ML estimates for known or invented materials (not calculations):

Formula, Space group, System, Theory, Remark, Result
AgLaW₂O₈, "P2/c, #13", -, ML-r2SCAN meta-GGA, -, bulk modulus 93 GPa
a-Nb₂₁.₁Bi₇.₃La₃.₂O₆₈.₅, -, -, ML-r2SCAN+rVV10, a learned potential made the glass, elastic modulus (E) 65 GPa
Fm-3m TbTe(100) on P-3m1 PdTe2(0001), -, -, ML-r2SCAN+rVV10, this method failed a lab check, work per unit area to separate the interface into two free surfaces 1.19 J m-2
Pa-3 PtAs2(100) on I4/mcm CuAl2(110), -, -, ML-r2SCAN+rVV10, this method failed a lab check, work per unit area to separate the interface into two free surfaces 2.09 J m-2
Hf(0001)–1L-Bi₂Se₃ interface, -, -, ML-r2SCAN+rVV10, -, Wad (unrelaxed) 5.18 J m-2
Tb2FeCo2, Immm, -, ML-r2SCAN meta-GGA, -, intrinsic resistivity at 300 K 56 μΩ·cm
Si₁₇TeH₂₇C₁₂N₄, "P1, #1", -, ML-r2SCAN+rVV10, -, hole effective mass 6.8 m₀
LaAlO₃ (lanthanum aluminate), "Cmcm, #63", "Zn interstitial defect (Znᵢ), in the growth that favours it most", ML-r2SCAN with HSE06 band edges, further charges may be stable, E_form (EF at midgap) 1.19 eV
HfSnGeO₆, "P4₂nm, #102", -, ML-r2SCAN and HSE06, -, ε∞ 3.98
HfTe₂–1L-MoTe₂ interface, -, -, ML-r2SCAN+rVV10 with HSE06 band edges, this method failed a lab check, ΦBn 1.10 eV
Cu₃NiO₄, "P4̄3m, #215", -, ML-r2SCAN meta-GGA, -, plasma frequency 1.78 eV
"zirconium-platinum-nickel-tungsten metallic glass (52 at.% Zr, 34 at.% Pt, 9 at.% Ni and 5 at.% W)", -, -, ML-r2SCAN meta-GGA, a learned potential made the glass, dens. 11.20 g/cm^3
Ru₂MoSn (110) surface, "Fm3̄m, #225", -, ML-r2SCAN meta-GGA, -, E_vac − EF 4.54 eV
Sc2GaTe, P63/mmc, -, ML-r2SCAN meta-GGA, -, estimated energy band gap 0.00 eV
Ca₂In₃Zn, "Fmmm, #69", -, ML-r2SCAN meta-GGA, -, plasma frequency 4.14 eV
Pt(111)/CoSi₂(111) (fluorite structure) interface, -, -, ML-r2SCAN+rVV10, this method failed a lab check, reversible work per unit area to separate the interface into two free surfaces 4.25 J m-2
RhPS, "P2₁3, #198", -, "ML-HSE06 with spin-orbit coupling where it matters, averaged at 300 K, over all directions", -, average hole effective mass (HSE06) 0.45 m₀
Ba₉Mg₃Bi₄Sb₄, "P4̄m2, #115", -, ML-r2SCAN+rVV10, -, estimated energy band gap 0.74 eV
Ho₂VO₅, "Pna2₁, #33", -, ML-HSE06 hybrid DFT, 4f levels left out, estimated energy band gap 2.72 eV
cubic BaSnO₃(100) covered by cubic Cu(111), -, -, ML-r2SCAN+rVV10, this method failed a lab check, work per unit area to separate the interface into two free surfaces 1.61 J m-2
ordered Ca₀.₅Sr₀.₅B₇, "Imma, #74", at 300 K, ML-r2SCAN meta-GGA, -, isotopically pure lattice thermal conductivity 36 W/m-K
Zn₂CdGe₃P₆, "Cm, #8", Ge self-interstitial (Geᵢ), ML-r2SCAN with HSE06 band edges, further charges may be stable, ε(0/-) − Ev 1.38 eV
Mn2Al3BO10, C2/c, -, "ML-HSE06, on the structure from r2SCAN", -, ε∞ 4.68
largely disordered CdNi on amorphous HfO2, -, -, ML-r2SCAN meta-GGA, a learned potential made the glass; this method failed a lab check, WF_eff 4.05 eV